Estimated by a model fitted to DFT

| compound | functional | remark | result |
|---|---|---|---|
| MgSe(100) on top of Bi2SiO5(110) | ML-estimated r2SCAN+rVV10 | - | interface separation energy 0.4 J/m2 |
| DyH2(111) on top of BaHCl(001) | ML-estimated r2SCAN+rVV10 | this method failed a lab check: work of separation | interface separation energy 0.4 J/m2 |
| Hf3Te2(001) on top of ZnGeP2(110) | ML-estimated r2SCAN+rVV10 | this method failed a lab check: work of separation | interface separation energy 0.4 J/m2 |
| C2/m Ni3Sn4(100) on F-43m SiGe(110) | ML-estimated r2SCAN+rVV10 | this method failed a lab check: work of separation | interface separation energy 2.3 J/m2 |
| CaCd2P2(0001) on top of hexagonal BN(0001) | ML-estimated r2SCAN+rVV10 | - | interface separation energy 0.4 J/m2 |
| TiSb2(110) on top of Co2FeGa(100) | ML-estimated r2SCAN+rVV10 | - | interface separation energy 2.8 J/m2 |
| wurtzite CuI(10-10) on top of t-HfO2(101) | ML-estimated r2SCAN+rVV10 | - | interface separation energy 0.4 J/m2 |
| I4/mmm In(101) on I-42d CuInSe2(103) | ML-estimated r2SCAN+rVV10 | this method failed a lab check: work of separation | interface separation energy 0.9 J/m2 |
| PrPt2(100) on top of Cu(110) | ML-estimated r2SCAN+rVV10 | - | interface separation energy 3 J/m2 |
| V2GaC(0001) on top of ScPt(110) | ML-estimated r2SCAN+rVV10 | - | interface separation energy 3.6 J/m2 |
| BaTiF6(10-10) on top of BaI2(100) | ML-estimated r2SCAN+rVV10 | - | interface separation energy 0.3 J/m2 |
| Cr3Si(100) on top of In(110) | ML-estimated r2SCAN+rVV10 | - | interface separation energy 2.5 J/m2 |
| I4/mmm Ca4Bi2O(001) on Fm-3m MgS(100) | ML-estimated r2SCAN+rVV10 | - | interface separation energy 0.4 J/m2 |
| monoclinic HfZrO4(001) [ferroelectric hafnia (100)] on top of BP(100) | ML-estimated r2SCAN+rVV10 | - | interface separation energy 2.1 J/m2 |
| CuSe2(010) on top of Nb3Pt(110) | ML-estimated r2SCAN+rVV10 | - | interface separation energy 3.9 J/m2 |
| TmIn3(100) on top of MnPt(110) | ML-estimated r2SCAN+rVV10 | - | interface separation energy 2.8 J/m2 |
| ScPt(111) on top of PtAl(111) | ML-estimated r2SCAN+rVV10 | - | interface separation energy 3.4 J/m2 |
| YbHg(110) on top of Ca2Al2O5(010) | ML-estimated r2SCAN+rVV10 | this method failed a lab check: work of separation | interface separation energy 1.8 J/m2 |
| Ca(111) on top of AlP(111)B | ML-estimated r2SCAN+rVV10 | this method failed a lab check: work of separation | interface separation energy 2.2 J/m2 |
| Nb(100) on top of Nb5Se4(100) | ML-estimated r2SCAN+rVV10 | - | interface separation energy 2.7 J/m2 |
| Im-3m Ra(110) on Pnma NiGe(101) | ML-estimated r2SCAN+rVV10 | - | interface separation energy 1.8 J/m2 |
| FeSn(0001) on top of Pt2B(10-10) | ML-estimated r2SCAN+rVV10 | - | interface separation energy 3.1 J/m2 |
| Zr3Al3C5(0001) on top of NbIr(100) | ML-estimated r2SCAN+rVV10 | - | interface separation energy 4.3 J/m2 |
| C2/m CuAl(001) on F-43m InP(100) | ML-estimated r2SCAN+rVV10 | this method failed a lab check: work of separation | interface separation energy 2.3 J/m2 |
| RbHoSe2(10-14) on top of SnF3(110) | ML-estimated r2SCAN+rVV10 | - | interface separation energy 0.5 J/m2 |
| ZrW2(110) on top of Ta2N(10-10) | ML-estimated r2SCAN+rVV10 | - | interface separation energy 4.8 J/m2 |
| MoP(10-10) on top of Cs(110) | ML-estimated r2SCAN+rVV10 | - | interface separation energy 1.3 J/m2 |
| α-W(110) on top of K3OI(100) | ML-estimated r2SCAN+rVV10 | this method failed a lab check: work of separation | interface separation energy 1.6 J/m2 |
| I-42d CuAlS2(101) on Pm-3m ScF3(110) | ML-estimated r2SCAN+rVV10 | - | interface separation energy 1.1 J/m2 |
| YGe3(010) on top of ZrOS(110) | ML-estimated r2SCAN+rVV10 | this method failed a lab check: work of separation | interface separation energy 1.7 J/m2 |
| AgMg(110)/YOF(0001) | ML-estimated r2SCAN+rVV10 | this method failed a lab check: a work of adhesion's change between two substrates | work of interfacial separation per unit area 0.6 J/m2 |
| Pnma Cr3C2(101) on I41/a SrWO4(101) | ML-estimated r2SCAN+rVV10 | this method failed a lab check: work of separation | interface separation energy 1 J/m2 |